Estimates, from a fitted model

KCoCl<sub>3</sub> is associated with an ML-estimated high-frequency dielectric constant of 3.04.
Furthermore, Ba7Tl2As6O25 exhibits an ML-estimated high-frequency dielectric constant of 3.28.